ZrCu4Zn3 (space group P4/mmm); ML-r²SCAN; predicted energy gap: 0.00 eV
Nb2ZrC2 (space group P-3, #147); ML-r²SCAN; predicted energy gap: 0.00 eV
Ir2ZnGa (space group P4/mmm); ML-r²SCAN; predicted energy gap: 0.00 eV
Ga24GeSi5O48 (space group P2/m, #10); ML-r²SCAN; predicted energy gap: 3.19 eV
Ti2Pt2SnGe (space group Pm, #6); ML-r²SCAN; predicted energy gap: 0.98 eV
RuNbO4 (space group I41md); ML-r2SCAN+rVV10; predicted energy gap: 0.05 eV
C12H18ClIrO (space group P1); ML-r2SCAN+rVV10; predicted energy gap: 3.05 eV
NpC (space group P63/mmc); ML-r²SCAN; predicted energy gap: 0.00 eV
Tl3AgAu2Br6Cl6 (space group P3, #143); ML-r2SCAN+rVV10; predicted energy gap: 0.77 eV
Ba2Cu2SbP (space group P-6m2, #187); ML-r2SCAN+rVV10; predicted energy gap: 0.00 eV
Cu2GaRhO4 (space group P-3m1, #164); ML-r2SCAN+U; predicted energy gap: 1.39 eV
Sc3Ag2Ga7 (space group R-3m); ML-r²SCAN; predicted energy gap: 0.00 eV